Machine-learning estimates, not calculations

estimated hybrid DFT (HSE06) run on monoclinic hafnium oxide (No. 14), Si(Hf)-Niᵢ pair (remark: shallow levels aren't counted) finished: E(0/-) - E_VBM = 4.76 eV